compound  space group  method  formation energy [eV/atom]
BeSi$_4$O$_9$  Aem2  ML-r2SCAN+D4  -3.01
Sn$_6$Ba$_{12}$Sb  Im-3  ML-DFT-r2SCAN  -0.74
VZrO$_4$  P2$_1$  ML-r2SCAN+rVV10  -3.18
La3Co2Ge7  Cmmm  ML-DFT-r2SCAN  -0.58
Pt4Zn2GaSb  P4/mmm  ML-DFT-r2SCAN  -0.46
Cu$_2$Mg$_2$Ca  I4/mmm  ML-DFT-r2SCAN  -0.06
HfTa(PO4)3  R3c  ML-DFT-r2SCAN  -2.87
In$_3$Mg$_2$Sr  P6$_3$/mmc  ML-DFT-r2SCAN  -0.28
La2Pt3AgZn4  P-4m2  ML-DFT-r2SCAN  -0.75
Au$_2$GeTe$_2$Se  Imm2  ML-r2SCAN+rVV10  0.00
AlRu$_2$Ga$_2$  Cmmm  ML-DFT-r2SCAN  -0.44
AgTeF$_6$  Fm-3m  ML-DFT-r2SCAN  -1.82